Estimated by a model fitted to DFT

Compound & Symmetry & System & Functional & Remark & Result \\
\hline
ferroelectric orthorhombic hafnium dioxide & - & W–Ti defect pair (W$_{Hf}$–Ti$_{Hf}$) & surrogate HSE06 & shallow levels aren't counted & (+/0) defect level above the top of the valence band 3.49 eV \\
Si2N2O & Cmc21 & Ba on Si's site next to Se on N's site & estimated HSE06 & shallow levels aren't counted & (0/-) defect level above the top of the valence band 2.24 eV \\
cubic BAs & F-43m & Br on As's site next to a vacancy of B & estimated HSE06 & shallow levels aren't counted & (0/-) defect level above the top of the valence band 0.79 eV \\
3C-silicon carbide & F-43m & O–Au defect pair (O$_{Si}$–Au$_{C}$) & ML-estimated HSE06 & - & pair binding energy for neutral defects (isolated defects minus complex) 3.59 eV \\
β-silicon nitride & - & Li–P defect pair (Li$_{i}$–P$_{N}$) & ML-HSE06 & - & pair binding energy for n-type limit, E$_F$ = E$_c$ (isolated defects minus complex) 0.21 eV \\
alpha-calcium fluoride & - & Y–Cl defect pair (Y$_{Ca}$–Cl$_{F}$) & surrogate HSE06 & shallow levels aren't counted & (2+/+) defect level above the top of the valence band 1.26 eV \\
ZrO2 & P42/nmc & He migration by the interstitial mechanism, tetragonal, charge 0 & ML-r2SCAN & - & migration barrier 1.22 eV \\
IGZO & P2/m & Sr–Be defect pair (Sr$_{Ga}$–Be$_{In}$), an ordered alloy & ML-predicted HSE06 & - & pair binding energy for n-type limit, E$_F$ = E$_c$ (isolated defects minus complex) 0.18 eV \\